{"compound": "tetragonal BiPd2La5", "space_group": "I4/mcm", "method": "ML-r2SCAN", "Drude plasma energy ħΩ_p [eV]": 1.97}
{"compound": "tetragonal In4Pd2Rh", "space_group": "I4/mmm", "method": "ML-r2SCAN", "Drude plasma energy ħΩ_p [eV]": 5.89}
{"compound": "orthorhombic MgPt2Ge", "space_group": "Pmma", "method": "ML-r2SCAN", "Drude plasma energy ħΩ_p [eV]": 5.45}
{"compound": "trigonal PtPdSb2", "space_group": "P-3m1", "method": "ML-r2SCAN", "Drude plasma energy ħΩ_p [eV]": 6.42}